# ML estimates for materials that may not exist (not simulated directly)

a-Ag33Ge67; ML-r2SCAN+rVV10 (remark: a learned potential made the glass); ρ 6.94 g cm⁻³
amorphous Hf56Si41Ti3 oxide; ML-r2SCAN+rVV10 (remark: a learned potential made the glass); ρ 6.13 g cm⁻³
a-Ag50Ge19S18Te13; ML-r2SCAN+rVV10 (remark: a learned potential made the glass); ρ 7.01 g cm⁻³
a-Y0.49Hf0.31Al0.2O1.655; ML-r2SCAN+rVV10 (remark: a learned potential made the glass); ρ 6.30 g cm⁻³